Predictions of a model fitted to DFT for known or invented materials:

formula; space group; theory; resistivity × MFP along the best axis [×10⁻¹⁶ Ω m²]
Ti2Co5MnB2; P4/mbm; ML-r2SCAN; 12.7